Within ML-r2SCAN+rVV10, Sr3FeNb2O9 [P-1] is found to have an ω_max of 834 cm-1.

Sr2MnO4 [P21] was studied in ML-r2SCAN+U, where its ω_max equals 749 cm-1.

CuPtF6 [P-1] was studied in ML-DFT (r2SCAN), where its ω_max equals 649 cm-1.

Ba3MgGe5MoO15 [P-3m1] was studied in ML-r2SCAN+U, where its ω_max equals 894 cm-1.

Within ML-DFT (r2SCAN), Mg4Zn3AgPdPt3 [C2/c] is found to have an ω_max of 282 cm-1.

Within ML-DFT (r2SCAN), KGaPH [P3m1] is found to have an ω_max of 1673 cm-1.

LaScV2O8 [P21/c] was studied in ML-r2SCAN+U, where its ω_max equals 982 cm-1.

Within ML-DFT (r2SCAN), MoCo [Pm-3m] is found to have an ω_max of 278 cm-1.